Learned estimates of DFT results for materials that may not exist (not simulated directly):

We ran ML-r²SCAN on non-crystalline Si0.88Ta0.12O1.349N0.474 (remark: a learned potential made the glass) and found that its formation energy per atom is -2.33 eV/atom.

We ran ML-RPBE on the tetragonal V4MoMn5 (212) surface (space group P4/mmm, no. 123) and found that its energy of nitrogen adsorption with the revised Perdew–Burke–Ernzerhof (RPBE) functional is -1.93 eV.